Machine-learning estimates for possibly hypothetical materials (not simulated directly):

crystal  symmetry  theory  predicted band gap [eV]
orthorhombic TaW₂SiN₆  Cmcm  ML-DFT-PBEsol  0.00